Estimates, from a fitted model

Columns: ML-estimated enthalpy of formation [eV/atom]; ML-estimated Debye temperature [kelvin]; ML-estimated Youngs modulus [GPa]; ML-estimated thermal conductivity [W/(m K)]; ML-estimated temperature of fusion [K]
ZnBiSe₂Br: -0.64 170 39.3 0.70 927
Si₅Tl₄S₁₂: -0.76 180 26.8 1.08 869
KCa9MnCo6O22: -2.30 440 123 3.18 1588
TaSi₀.₈₂₄₅Ga₀.₁₄₅₅: -0.53 410 303 15.1 2274
Tl10Cd3Cl16: -1.15 130 23.9 0.392 632
Ni₀.₁₅Mn₂.₇₉Ge: -0.16 400 156 5.8 1313
GdSeCl: -2.32 210 58 1.38 1497
BiSe₀.₂₉S₀.₇₁I: -0.39 130 30.7 0.61 802
Cd₇Pt₃: -0.31 210 89 51 1060
TcO3: -1.39 380 206 86 1219
ZnSi2: 0.00 450 119 15.6 983
Mn₂Se₂H₂O₉: -1.30 350 64 2.03 854
Cr₇Te₁₀: -0.39 200 70 2.13 1227
Li₉PrCo₄O₁₂: -2.00 570 161 3.10 1411
IF₃: -1.33 170 22.8 1.14 355
BiSeF₅: -1.93 200 35.4 0.68 598